Surrogate-model predictions

## LiPb(11-20) grown on GaAs(110)
ML-r²SCAN+rVV10 results
remark: this method failed a lab check: work of separation
W_sep: 0.67 J m⁻²